Estimates, from a fitted model

For each compound: ML-estimated lattice parameter c [Å]; ML-estimated Debye temperature [kelvins]; ML-estimated polycrystalline bulk modulus [gigapascals]
Mg8Sb22Si6Sr13 (#121) | 9.5 225 39.4
MgSi2Cu2 (#139) | 10.0 422 102
Zr4CoHg2 (#140) | 4.98 229 109
RuPbIO2 (#139) | 13.5 182 55
Nb0.3V0.7Se2 (P63/mmc) | 12.6 221 48.0
Al0.1074Ge2.753Ni0.0716Ti5.068 (P63/mcm) | 5.1 454 132
Sr3YNiO6 (#167) | 13.3 398 120
Fe1.4In0.6O3 (#167) | 16.0 518 198